According to ML-r2SCAN+U, K₂MnTeO₆ in P-31c, #163 has an enthalpy of formation of -1.74 eV atom⁻¹.
According to ML-r2SCAN, Sc₂SiAl in Fm-3m, #225 has an enthalpy of formation of -0.50 eV atom⁻¹.
According to ML-r2SCAN+rVV10, Zn₂MnMoS₆ in P-3, #147 has an enthalpy of formation of -0.74 eV atom⁻¹.
At the ML-r2SCAN level, LiPtRhO₄ in Imma, #74 shows an enthalpy of formation of -1.16 eV atom⁻¹.